Surrogate-model predictions for real and hypothetical materials (not simulated directly)

Compound, Symmetry, System, Method, Remark, Result
RuS2 (ruthenium(IV) sulfide), No. 205, bismuth at the sulfur position, ML-r2SCAN with HSE06 band edges, further charges may be stable, trap level Et − Ev (0/-1) 0.67 eV
MgAl2SiP4, Pc, P vacancy, ML-HSE06, further charges may be stable, trap level Et − Ev (+1/0) 1.42 eV